formula; symmetry; functional; hole mass [m_e]
Ag4TiS4; I-42m; ML-r2SCAN+rVV10; 1.35